Calculated results with some random noise added

With approximate HSE06, we obtain for Sn on In's site next to a vacancy of As in CuAu-I ordered InGaAs2 (P-4m2) (an ordered alloy) a transition level above valence band (+2/0) of 0.39 eV.

Calculations on carbon replacing oxygen neighboring titanium replacing aluminum in corundum (Al₂O₃) with approximate HSE06 (remark: C_O–Ti_Al(+4) may not be converged) yield a transition level above valence band (+4/+3) of 1.6 eV.

Calculations on Mn on Ga's site next to S on N's site in wurtzite GaN (P63mc) with approximate HSE06 yield a transition level above valence band (+1/0) of 1.78 eV.

Calculations on aluminum replacing lanthanum neighboring a vacant lanthanum site in hexagonal La₂O₃ (P3̄m1) with approximate HSE06 (remark: the host may rearrange around Al_La–v_La(0); the host may rearrange around Al_La–v_La(-1); Al_La–v_La can rearrange into a lower defect) yield a transition level above valence band (0/-1) of 1.46 eV.

With approximate HSE06, we obtain for gallium replacing titanium neighboring a hydrogen interstitial defect in rutile TiO₂ (remark: sensitive to the host's soft mode) a binding energy (positive if they attract) (Fermi level at mid-gap) of 0.21 eV.

With approximate HSE06, we obtain for germanium replacing silicon neighboring a native carbon interstitial in 4H-SiC a transition level above valence band (+1/0) of 1.8 eV.

Calculations on fluorine replacing oxygen neighboring tin replacing gallium in β-Ga₂O₃ with approximate HSE06 yield a binding energy (positive if they attract) (Fermi level at the conduction band's bottom) of -0.28 eV.

Calculations on antimony on a lattice site neighboring tin on a lattice site in Ge with approximate HSE06 yield a binding energy (positive if they attract) (between neutral defects) of -0.23 eV.

With approximate HSE06, we obtain for tin replacing hafnium neighboring a lithium interstitial defect in monoclinic HfO₂ a binding energy (positive if they attract) (between neutral defects) of 1.34 eV.

With approximate HSE06, we obtain for lanthanum replacing zirconium neighboring yttrium replacing hafnium in HfZrO₄ (Pc) (ordered alloy) (remark: the host may rearrange around La_Zr–Y_Hf(+1); the host may rearrange around La_Zr(+1)) a binding energy (positive if they attract) (La_Zr(+1) + Y_Hf(0) → La_Zr–Y_Hf(+1)) of 0.61 eV.

With approximate HSE06, we obtain for nitrogen replacing oxygen neighboring a hydrogen interstitial defect in MgO a binding energy (positive if they attract) (N_O(-1) + H_i(+1) → N_O–H_i(0)) of 2.68 eV.

Calculations on migration of the hafnium interstitial in wurtzite BeO (charge state +2) with approximate r2SCAN yield a migration barrier (within the (0 0 1) plane) of 2.13 eV.

Calculations on diffusion of zinc-site calcium via zinc vacancies in zinc-blende ZnS (charge state -2) with approximate HSE06 (remark: The r2SCAN search in 216 sites also met a path whose top is at only about 1.3 eV) yield a migration barrier (in all three dimensions) of 1.52 eV.

Calculations on antimony replacing germanium neighboring antimony replacing germanium in rutile GeO₂ with approximate HSE06 yield a binding energy (positive if they attract) (between neutral defects) of -0.72 eV.

Calculations on gallium replacing aluminum neighboring a native nitrogen interstitial in AlN with approximate HSE06 yield a transition level above valence band (+3/+2) of 0.44 eV.

With approximate HSE06, we obtain for Cd on In's site next to a vacancy of P in zinc-blende InP (F-43m) a binding energy (positive if they attract) (between neutral defects) of 1.62 eV.